Surrogate-model predictions for possibly hypothetical materials (not calculations).

tetragonal tungsten oxide W16O25 (I-42m, tetragonal) / ML-r²SCAN / predicted ∂Eg/∂(ln V): 0.48 eV
CaCu2ZrO4 (P2/c) / ML-r²SCAN / predicted ∂Eg/∂(ln V): -0.41 eV
triclinic BaYAgTe2S (P1, triclinic) / ML-r2SCAN+rVV10 / predicted ∂Eg/∂(ln V): 2.55 eV
monoclinic CaY4Pb7O12F4 (C2/m, monoclinic) / ML-r²SCAN / predicted ∂Eg/∂(ln V): 2.91 eV
triclinic C16H14I2N2O2 (P-1, triclinic) / ML-r2SCAN+rVV10 / predicted ∂Eg/∂(ln V): 1.28 eV
AgAlO2 (Pna21) / ML-r2SCAN+rVV10 / predicted ∂Eg/∂(ln V): -0.92 eV
tetragonal Sr2Cu2TeSeF2 (P4mm, tetragonal) / ML-r²SCAN / predicted ∂Eg/∂(ln V): -4.08 eV
BaCdAsF (P4/nmm) / ML-r²SCAN / predicted ∂Eg/∂(ln V): -0.09 eV